Machine-learning estimates, not calculations

* zinc-blende GaP, Be_Ga-C_i complex: estimated HSE06 binding energy with pair and constituents neutral 1.93 eV